# Learned estimates of DFT results for known or invented materials

Within ML-r2SCAN, MgCa₂O₃ (magnesium calcium oxide) (P-3m1, #164) (remark: without LO-TO splitting) is found to have a top optical phonon of 558 cm⁻¹.
Na₆Sr₂Nb₃Bi₃O₂₂ (P6₃mc, #186) was studied in ML-r2SCAN0 (remark: without LO-TO splitting), where its top optical phonon equals 927 cm⁻¹.